Properties predicted by machine learning for possibly hypothetical materials:

NiTi<sub>4</sub>O<sub>6</sub> (Pmm2) by ML-r²SCAN+U -> hole mass 4 m_e
Tm2ZnS4 (Pnma) by ML-DFT (r2SCAN) -> hole mass 0.9 m_e
MgGaSiN3 (P21) by an ML model of a calculation of effective masses (r²SCAN on HSE06's structure, without spin-orbit coupling) -> mean hole mass 1.9 mₑ
NpBr<sub>2</sub>F<sub>3</sub> (P-1) by ML-r²SCAN+rVV10 -> hole mass 5 m_e
NpOCl (R-3m) by ML-r²SCAN+rVV10 -> hole mass 13 m_e
CaHgPF (P4/nmm) by ML-DFT (r2SCAN) -> hole mass 0.5 m_e
SrScAsO (Pmc2<sub>1</sub>) by ML-DFT (r2SCAN) -> hole mass 0.6 m_e
KNaPtTe<sub>2</sub> (Cmc2<sub>1</sub>) by ML-r²SCAN+rVV10 -> hole mass 1.1 m_e
Li<sub>2</sub>CaHf<sub>2</sub>N<sub>4</sub> (R-3m) by ML-r²SCAN+rVV10 -> hole mass 0.7 m_e
K<sub>3</sub>Mg<sub>2</sub>NiF<sub>9</sub> (P-3m1) by ML-r²SCAN+U -> hole mass 16 m_e
Cs4RbNiO2S (P4/mmm) by ML-r²SCAN+rVV10 -> hole mass 10 m_e
GaGeAs2 (P-3m1), carriers: holes by ML-HSE06 with spin-orbit coupling where it matters, averaged at 300 K, over all directions -> mean hole mass in HSE06 0.26 mₑ
Sn<sub>3</sub>Te<sub>2</sub>I<sub>2</sub> (C2/m) by ML-r²SCAN+rVV10 -> hole mass 0.20 m_e
SnTe<sub>2</sub> (tin ditelluride) (I-42d) by ML-HSE06 with spin-orbit coupling where it matters, averaged at 300 K, over all directions -> mean hole mass in HSE06 0.4 mₑ
CrFe3Ge2N4O19 (P1) by ML-r²SCAN+U -> hole mass 22 m_e
Fr<sub>3</sub>Rb<sub>6</sub>Cu<sub>3</sub>As<sub>4</sub> (P-1) by ML-r²SCAN+rVV10 -> hole mass 3 m_e